Within ML-r²SCAN+rVV10, cubic ZnS(110) on top of AlAs(110) (remark: this method failed a lab check) is found to have a work of separation of 1.53 J m-2. FeCo6Al5 [Cmmm] was studied in ML-r²SCAN, quasi-harmonic to first order, where its r2SCAN-calculated average linear thermal expansivity at T = 300 K equals 9.5 ppm/°C. Within ML-DFT-r2SCAN, 4H-SiC(0001) covered by YZn<sub>3</sub> is found to have an interface energy of 1.61 J m-2. Mn<sub>3</sub>InO<sub>6</sub> [Ia-3] was studied in ML-r²SCAN0, where its total (electronic + ionic) dielectric constant equals 12.3. Within ML-r²SCAN+rVV10, In<sub>2</sub>SnO [I-42d] is found to have a formation energy from the elements of -0.61 eV atom⁻¹. Within ML-DFT-r2SCAN, Mg<sub>3</sub>ScZn<sub>4</sub>Co<sub>16</sub> [F-43m] is found to have a shear elastic modulus of 44.5 GPa. the (1 1 0) Ta<sub>5</sub>Nb<sub>3</sub> surface [Pmm2] was studied in ML-DFT-r2SCAN, where its E<sub>ads</sub>(Cl) from r2SCAN equals -2.60 eV. Within ML-r²SCAN+rVV10, the (3 2 0) Mg<sub>2</sub>TeSe surface [Pna2<sub>1</sub>] is found to have a surface energy per unit area of 0.50 J m-2. the interface of GaP<sub>0.3125</sub>As<sub>0.6875</sub> with Al<sub>0.375</sub>In<sub>0.625</sub>As, pseudomorphic on InP(001) was studied in ML-HSE06 + SOC (remark: this method failed a lab check), where its hole barrier from GaAs<sub>0.6875</sub>P<sub>0.3125</sub> into In<sub>0.625</sub>Al<sub>0.375</sub>As equals 0.28 eV. Within ML-DFT-r2SCAN, the (1 1 0) CoPtSb<sub>4</sub> surface [P2/m] is found to have a work function Φ of 4.70 eV. ML HfSe<sub>2</sub>/Al(111) was studied in ML-r²SCAN+rVV10, where its unrelaxed W<sub>sep</sub> equals 0.49 J m-2. Within ML-r²SCAN+rVV10 with HSE06 band edges, monolayer BiOCl on HfTe2 (remark: this method failed a lab check) is found to have an n-type Schottky barrier of 0.19 eV.